Sr2HgO2I2 (C2/m)
functional: ML-HSEsol
low-frequency dielectric constant: 10

ThHf3O8 (P1)
functional: ML-DFT (r2SCAN)
low-frequency dielectric constant: 23

NdB3C3 (R3m)
functional: ML-DFT (r2SCAN)
low-frequency dielectric constant: 22

Li2Se (Cmcm)
functional: ML-DFT (r2SCAN)
low-frequency dielectric constant: 9

Ag5F7 (P-1)
functional: ML-DFT (r2SCAN)
low-frequency dielectric constant: 15

Bi2SiO5 (C2/c)
functional: ML-PBE0
low-frequency dielectric constant: 35

LaYO2I2 (P4mm)
functional: ML-r2SCAN and r2SCAN+rVV10
low-frequency dielectric constant: 12

KYAs2O7 (P-1)
functional: ML-DFT (r2SCAN)
low-frequency dielectric constant: 9

C14H9BrOS (P21)
functional: ML-DFT (r2SCAN)
low-frequency dielectric constant: 4.1

Cu2O3 (R-3c)
functional: ML-r2SCAN and PBEsol+U
low-frequency dielectric constant: 45

MgSc2O4 (P4122)
functional: ML-r2SCAN+U and HSE06
low-frequency dielectric constant: 13

Al2CrTi3O12 (C2/m)
functional: ML-r2SCAN+U, with HSE06's ε∞
low-frequency dielectric constant: 62

La2Ag2O2TeS (P4mm)
functional: ML-DFT (r2SCAN)
low-frequency dielectric constant: 22

CaHf2MgCo4Tc2O16 (Imm2)
functional: ML-r2SCAN+U and HSE06
low-frequency dielectric constant: 22

MnCrTeO6 (P21212)
functional: ML-r2SCAN+U and HSE06
low-frequency dielectric constant: 13

MgSrPbS4 (P4122)
functional: ML-DFT (r2SCAN)
low-frequency dielectric constant: 13